{"compound": "monoclinic ZnCs2I4(011) surface", "space_group": "No. 11", "system": "from the bulk band edges", "method": "ML-HSE06", "valence band maximum below the vacuum level [eV]": 6.0}
{"compound": "tetragonal SiO2(112) surface", "space_group": "No. 139", "system": "from the bulk band edges", "method": "ML-HSE06", "valence band maximum below the vacuum level [eV]": 10.2}
{"compound": "triclinic V5Ti6Rb4O21(102) surface", "space_group": "No. 1", "system": "from the bulk band edges", "method": "ML-HSE06", "valence band maximum below the vacuum level [eV]": 3.7}
{"compound": "monoclinic Na2BiCO7P(011) surface", "space_group": "No. 11", "system": "from the bulk band edges", "method": "ML-HSE06", "valence band maximum below the vacuum level [eV]": 6.9}
{"compound": "SnF3", "space_group": "P6mm", "system": "(10-10) surface, from the bulk band edges", "method": "ML-r²SCAN+U", "valence band maximum below the vacuum level [eV]": 7.7}
{"compound": "monoclinic Mo2BiLa3Se3O9(110) surface", "space_group": "No. 15", "system": "from the bulk band edges", "method": "ML-r2SCAN", "valence band maximum below the vacuum level [eV]": 5.6}
{"compound": "Tl2Ag2P2Se6", "space_group": "C2/m", "system": "(100) surface, from the bulk band edges", "method": "ML-HSE06", "valence band maximum below the vacuum level [eV]": 5.4}
{"compound": "Sn3GeSe4", "space_group": "I-43m", "system": "(110) surface, from the bulk band edges", "method": "ML-r²SCAN+rVV10", "valence band maximum below the vacuum level [eV]": 4.6}
{"compound": "triclinic Er2GeO5(001) surface", "space_group": "No. 2", "system": "from the bulk band edges", "method": "ML-HSE06", "remark": "4f levels left out", "valence band maximum below the vacuum level [eV]": 6.8}
{"compound": "rhombohedral TiGe3Se6(10-14) surface", "space_group": "No. 146", "system": "from the bulk band edges", "method": "ML-r²SCAN+rVV10", "valence band maximum below the vacuum level [eV]": 5.4}
{"compound": "hexagonal CoIn2ScO4(20-21) surface", "space_group": "No. 194", "system": "from the bulk band edges", "method": "ML-HSE06", "valence band maximum below the vacuum level [eV]": 4.9}
{"compound": "orthorhombic CuCrO5As(001) surface", "space_group": "No. 62", "system": "from the bulk band edges", "method": "ML-r²SCAN+U", "valence band maximum below the vacuum level [eV]": 6.0}
{"compound": "cubic ordered In0.25Ga0.75P(100) surface", "space_group": "No. 215", "system": "from the bulk band edges", "method": "ML-r2SCAN", "valence band maximum below the vacuum level [eV]": 5.1}
{"compound": "monoclinic SnLu2O4(31-1) surface", "space_group": "No. 15", "system": "from the bulk band edges", "method": "ML-HSE06", "valence band maximum below the vacuum level [eV]": 4.8}
{"compound": "monoclinic Ba2Nb6O21Te2(001) surface", "space_group": "No. 12", "system": "from the bulk band edges", "method": "ML-HSE06", "valence band maximum below the vacuum level [eV]": 6.6}
{"compound": "cubic SrTe(321) surface", "space_group": "No. 221", "system": "from the bulk band edges", "method": "ML-HSE06", "valence band maximum below the vacuum level [eV]": 4.1}
{"compound": "triclinic ZnFe3P24PdPt3(1-11) surface", "space_group": "No. 1", "system": "from the bulk band edges", "method": "ML-HSE06", "valence band maximum below the vacuum level [eV]": 5.5}
{"compound": "monoclinic RuScSr2O6(010) surface", "space_group": "No. 14", "system": "from the bulk band edges", "method": "ML-r2SCAN", "valence band maximum below the vacuum level [eV]": 5.8}
{"compound": "tetragonal SnOS(001) surface", "space_group": "No. 129", "system": "from the bulk band edges", "method": "ML-HSE06", "valence band maximum below the vacuum level [eV]": 7.2}
{"compound": "monoclinic CaBa2Si2O7(001) surface", "space_group": "No. 15", "system": "from the bulk band edges", "method": "ML-r2SCAN", "valence band maximum below the vacuum level [eV]": 6.0}
{"compound": "orthorhombic Tl2S3(100) surface", "space_group": "No. 44", "system": "from the bulk band edges", "method": "ML-HSE06", "valence band maximum below the vacuum level [eV]": 5.2}
{"compound": "orthorhombic GaBe2PN4(010) surface", "space_group": "No. 31", "system": "from the bulk band edges", "method": "ML-r2SCAN", "valence band maximum below the vacuum level [eV]": 6.5}
{"compound": "orthorhombic CuNa2O2(011) surface", "space_group": "No. 71", "system": "from the bulk band edges", "method": "ML-r2SCAN", "valence band maximum below the vacuum level [eV]": 2.4}
{"compound": "trigonal YNa3SeO6(10-11) surface", "space_group": "No. 164", "system": "from the bulk band edges", "method": "ML-r2SCAN", "valence band maximum below the vacuum level [eV]": 4.9}